Rough figures, taken from calculations and perturbed at random.

The entry for a cubic ThP(100) contact on tetragonal CdZnTe$_2$(001) [zincblende (100)] (remark: this method failed a lab check: a barrier's change between two metals on one substrate) records the approximate r2SCAN+rVV10 with HSE06 band edges hole barrier as 1.7 eV.
In approximate r2SCAN with HSE06 band edges, the hole barrier associated with a TiC/GaN(10$\bar{1}$0) stack (remark: this method failed its lab check) is about 2.4 eV.
What does approximate r2SCAN with HSE06 band edges give for the hole barrier of a Co/6H-SiC(000$\bar{1}$) stack (remark: this method failed its lab check)? about 1.5 eV.
For the hole barrier of a Sc$_3$CoC$_4$/AlN(10$\bar{1}$0) stack (remark: this method failed its lab check), approximate r2SCAN with HSE06 band edges yields about 3.44 eV.
The approximate r2SCAN with HSE06 band edges functional places the hole barrier for a TiAl$_3$/diamond(111) stack (remark: this method failed its lab check) at 1.0 eV.
Q: What is the approximate r2SCAN+rVV10 with HSE06 band edges hole barrier for a monoclinic NbSb$_2$(20$\bar{1}$) contact on monoclinic Ta$_2$O$_5$(100) (remark: this method failed a lab check: a barrier's change between two metals on one substrate)? A: 3.3 eV.
Approximate r2SCAN+rVV10 with HSE06 band edges hole barrier for Pm-3n Nb3Sn(110) on Pnnm PtO2(010) (remark: this method failed a lab check: a barrier's change between two metals on one substrate): about 1.20 eV.
For the Ru(10$\bar{1}$0)–1L phosphorene interface (remark: the sheet didn't stay whole; this method failed a lab check: a barrier's change between two contacts, against spectra), the hole barrier expected from approximate r2SCAN+rVV10 with HSE06 band edges is 1.03 eV.
The value we adopt for the approximate r2SCAN with HSE06 band edges hole barrier of a La$_2$Sn$_5$/InGaP$_2$(001) stack (remark: this method failed its lab check) is 0.8 eV.
The value we adopt for the approximate r2SCAN+rVV10 with HSE06 band edges hole barrier of a cubic Co(111) contact on hexagonal BN(0001) (remark: this method failed a lab check: a barrier's change between two metals on one substrate) is 2.87 eV.
For a system consisting of a hexagonal Pd$_2$Ge(10$\bar{1}$0) contact on hexagonal ZnO(10$\bar{1}$0) (remark: this method failed a lab check: a barrier's change between two metals on one substrate), the approximate r2SCAN+rVV10 with HSE06 band edges hole barrier is 2.47 eV.
The approximate r2SCAN+rVV10 with HSE06 band edges prediction for the hole barrier of a cubic NdZn(110) contact on trigonal AgScSe$_2$(10$\bar{1}$2) (remark: this method failed a lab check: a barrier's change between two metals on one substrate; 4f levels left out) is about 1.53 eV.
